# Estimates from a network trained on simulations for materials that may not exist (not simulated directly)

| Formula | Space group | Functional | Electron effective mass [mₑ] |
|---|---|---|---|
| C12H11N3OS | P-1 | ML-DFT-r2SCAN | 6 |
| C$_{15}$H$_{10}$O$_{6}$La | P2/c | ML-r2SCAN+rVV10 | 6 |
| Ba$_{2}$PuO$_{5}$ | C2/c | ML-DFT-r2SCAN | 13 |
| Ba$_{2}$NpVO$_{6}$ | P1 | ML-DFT-r2SCAN | 6 |
| MgIn$_{2}$GeN$_{4}$ | I$\bar{4}$ | ML-r2SCAN+rVV10 | 0.16 |
| Na$_{2}$CuScF$_{7}$ | Imm2 | ML-DFT-r2SCAN | 15 |
| Ba$_{2}$H$_{2}$Se | P$\bar{3}$m1 | ML-r2SCAN+rVV10 | 0.5 |
| La$_{2}$MgS$_{4}$ | Pnma | ML-r2SCAN+rVV10 | 1.1 |
| Bi$_{2}$ZnVO$_{6}$ | Cm | ML-r2SCAN+U | 1.4 |
| Rb$_{6}$CaCu$_{2}$Re$_{18}$S$_{2}$O$_{33}$ | R$\bar{3}$c | ML-DFT-r2SCAN | 9 |
| Rb$_{6}$LaCeP$_{4}$S$_{16}$ | P3m1 | ML-r2SCAN+rVV10 | 16 |
| Rb$_{8}$Zn$_{11}$GeS$_{16}$ | C2 | ML-HSE06 with spin-orbit coupling where it matters | 0.7 |
| Zn3Fe4Bi2O12 | C2/m | ML-r2SCAN+U | 5 |
| Se32H28Cl4CuN6O2 | P-1 | ML-r2SCAN+rVV10 | 16 |
| YRhTiO5 | C2221 | ML-DFT-r2SCAN | 1.7 |
| C$_{13}$F$_{9}$N$_{3}$O$_{2}$ | P6$_{3}$mc | ML-r2SCAN+rVV10 | 5 |
| Tl$_{2}$BaNp$_{3}$O$_{12}$ | I4/mmm | ML-DFT-r2SCAN | 4 |
| K$_{2}$Tm$_{6}$MgSn$_{2}$Ge$_{3}$Te$_{18}$ | Pmn2$_{1}$ | ML-r2SCAN+rVV10 | 0.5 |
| NaFe(CN)$_{3}$ | R$\bar{3}$ | ML-DFT-r2SCAN | 7 |
| RbBeInF6 | P21/m | ML-DFT-r2SCAN | 0.7 |
| KGa$_{5}$O$_{7}$(OH)$_{2}$·H$_{2}$O | P2$_{1}$/c | ML-r2SCAN+rVV10 | 0.4 |
| Li$_{2}$Ga$_{2}$PaS$_{6}$ | C2/m | ML-DFT-r2SCAN | 1.3 |
| Ca$_{4}$As$_{2}$S | I4/mmm | ML-r2SCAN+rVV10 | 0.4 |
| MnV$_{2}$I$_{6}$ | C2/m | ML-r2SCAN+rVV10 | 1.9 |
| K2Ca2TeSb | P4mm | ML-r2SCAN+rVV10 | 0.6 |
| CaSnO$_{3}$ | C2/c | ML-DFT-r2SCAN | 0.4 |
| Rb$_{2}$PbS$_{2}$ | P2$_{1}$/c | ML-r2SCAN+rVV10 | 0.8 |
| C$_{14}$H$_{32}$MgN$_{10}$O$_{16}$ | P$\bar{1}$ | ML-r2SCAN+rVV10 | 11 |
| BeZnSi$_{2}$N$_{4}$ | C2 | ML-DFT-r2SCAN | 0.4 |
| CaSnO$_{2}$S | P4mm | ML-DFT-r2SCAN | 0.25 |
| CsYCdSe3 | Cmcm | ML-r2SCAN+rVV10 | 0.6 |
| Na$_{2}$MnF$_{6}$ | Immm | ML-DFT-r2SCAN | 4 |